Estimated by a model fitted to DFT

When the complex formed by a N-on-O substitution and an Al-on-Si substitution in α-quartz SiO2 (P3221, #154) is calculated with estimated HSE06 hybrid DFT (remark: shallow levels aren't counted), the (2+/3+) level relative to the valence band maximum is 0.53 eV.
We ran surrogate HSE06 hybrid DFT on the complex formed by a Cu interstitial defect and an In-on-Hf substitution in HfZrO4 (Pc, #7) (chemically ordered alloy) and found that its binding energy E_b (positive if bound) for neutral defects is 4.71 eV.
We ran ML-predicted HSE06 hybrid DFT on the complex formed by a Lu-on-La substitution and an Al-on-La substitution in A-La2O3 and found that its binding energy E_b (positive if bound) for Al_La^{•} + Lu_La^{×} ⇌ (Al_La-Lu_La)^{•} is 0.07 eV.
We ran ML-predicted HSE06 hybrid DFT on the complex formed by a Co interstitial defect and a Cl-on-C substitution in beta-SiC (remark: shallow levels aren't counted) and found that its (3+/4+) level relative to the valence band maximum is 0.62 eV.
When the complex formed by a Li-on-Ga substitution and a La-on-Ga substitution in GaP is calculated with ML-estimated HSE06 hybrid DFT, the binding energy E_b (positive if bound) for neutral defects is 0.51 eV.
When the complex formed by a Be-on-Sn substitution and a B-on-Sn substitution in α-SnO is calculated with ML-predicted HSE06 hybrid DFT (remark: shallow levels aren't counted), the (0/+) level relative to the valence band maximum is 0.32 eV.
We ran ML-estimated HSE06 hybrid DFT on the complex formed by a Mn-on-Ga substitution and an As-on-Ga substitution in monoclinic Ga2O3 and found that its binding energy E_b (positive if bound) for As_Ga^{×} + Mn_Ga′ ⇌ (As_Ga-Mn_Ga)′ is 0.07 eV.
We ran surrogate HSE06 hybrid DFT on the complex formed by a F interstitial defect and a Cu interstitial defect in monoclinic HfO2 and found that its binding energy E_b (positive if bound) for Cu_i^{••} + F_i^{×} ⇌ (Cu_i-F_i)^{••} is 0.57 eV.
When migration of the W_Ga–v_Ga pair in GaN (net charge 0) is calculated with estimated r2SCAN meta-GGA, the migration barrier is 2.99 eV.
When the complex formed by a W-on-Ga substitution and a B-on-Ga substitution in GaAs is calculated with estimated HSE06 hybrid DFT, the binding energy E_b (positive if bound) for B_Ga^{×} + W_Ga^{••} ⇌ (B_Ga-W_Ga)^{••} is -0.01 eV.
We ran surrogate HSE06 hybrid DFT on the complex formed by a Hf-on-Al substitution and a Ca-on-Al substitution in alpha-Al2O3 (remark: shallow levels aren't counted) and found that its (2-/-) level's depth below the conduction band minimum is 0.36 eV.
When Ca on Zn's site next to Te on O's site in wurtzite ZnO (P63mc) is calculated with ML-HSE06 hybrid DFT (remark: shallow levels aren't counted), the (2+/3+) level relative to the valence band maximum is 0.09 eV.
When Pd migration by the interstitial mechanism in HfSiO4 (I41/amd) (zircon-type, charge +4) is calculated with ML-estimated r2SCAN meta-GGA, the migration barrier is 1.21 eV.
When an arsenic divacancy in AlAs is calculated with estimated HSE06 hybrid DFT, the binding energy E_b (positive if bound) for neutral defects is 1.3 eV.
When interstitial Be (Be_i) diffusion in orthorhombic YF3 (Pnma, #62) (doubly positive) is calculated with ML-HSE06 hybrid DFT, the migration barrier is 1.01 eV.
We ran estimated HSE06 hybrid DFT on the complex formed by a Ta-on-Mo substitution and an Al-on-Mo substitution in molybdenite (MoS2) (P63/mmc, #194) (remark: shallow levels aren't counted) and found that its (3-/2-) level relative to the valence band maximum is 0.94 eV.
We ran ML-predicted HSE06 hybrid DFT on the complex formed by a Sn-on-In substitution and a Nb-on-In substitution in InP and found that its binding energy E_b (positive if bound) for Nb_In^{•} + Sn_In^{•} ⇌ (Nb_In-Sn_In)^{••} is -0.25 eV.
We ran ML-estimated HSE06 hybrid DFT on the complex formed by a Zn-on-W substitution and a Re-on-W substitution in tungstenite (WS2) (P63/mmc, #194) (remark: shallow levels aren't counted) and found that its (3-/2-) level relative to the valence band maximum is 1.5 eV.
We ran ML-predicted HSE06 hybrid DFT on the complex formed by a Zn-on-B substitution and a C-on-N substitution in hexagonal BN (remark: shallow levels aren't counted) and found that its (0/+) level relative to the valence band maximum is 0.72 eV.
We ran ML-HSE06 hybrid DFT on O on S's site next to Sc on Zn's site in zinc-blende ZnS (F-43m) and found that its binding energy E_b (positive if bound) for O_S^{×} + Sc_Zn′ ⇌ (O_S-Sc_Zn)′ is 0.61 eV.
We ran ML-predicted HSE06 hybrid DFT on the complex formed by a Zn-on-Al substitution and an As-on-Al substitution in AlN and found that its binding energy E_b (positive if bound) for As_Al^{••} + Zn_Al′ ⇌ (As_Al-Zn_Al)^{•} is 1.19 eV.
When Mo migration by the vacancy mechanism in SnO2 (P42/mnm) (rutile, on Sn's site, paired with a vacancy of Sn, charge -2) is calculated with surrogate r2SCAN meta-GGA, the migration barrier is 3.83 eV.
We ran ML-HSE06 hybrid DFT on the complex formed by a Zn vacancy defect and a Be-on-Zn substitution in ZnTe (remark: shallow levels aren't counted) and found that its (2-/-) level relative to the valence band maximum is 0.56 eV.
When Sc migration by the vacancy mechanism in TiC (Fm-3m) (rock-salt, on C's site, paired with a vacancy of C) is calculated with estimated r2SCAN meta-GGA, the migration barrier is 4.76 eV.
We ran ML-predicted HSE06 hybrid DFT on the complex formed by a substitutional Sn impurity and a substitutional Si impurity in C (Fd-3m, #227) (remark: shallow levels aren't counted) and found that its (0/+) level relative to the valence band maximum is 1.18 eV.
We ran estimated HSE06 hybrid DFT on B on Cd's site next to I on Te's site in zinc-blende CdTe (F-43m) and found that its binding energy E_b (positive if bound) for B_Cd^{•} + I_Te^{•} + 2 e⁻ ⇌ (B_Cd-I_Te)^{×} is -0.07 eV.
We ran surrogate HSE06 hybrid DFT on the complex formed by an Y-on-Ti substitution and an Al-on-Ti substitution in anatase TiO2 and found that its binding energy E_b (positive if bound) for Al_Ti′ + Y_Ti^{•} ⇌ (Al_Ti-Y_Ti)^{×} is 0.7 eV.
We ran estimated HSE06 hybrid DFT on the complex formed by a Ge-on-Zr substitution and a Ba-on-Zr substitution in monoclinic ZrO2 (P21/c, #14) and found that its binding energy E_b (positive if bound) for neutral defects is 1.46 eV.
When the complex formed by a Li interstitial defect and a Ba-on-Be substitution in alpha-BeO is calculated with estimated HSE06 hybrid DFT (remark: shallow levels aren't counted), the (-/+) level relative to the valence band maximum is 7.64 eV.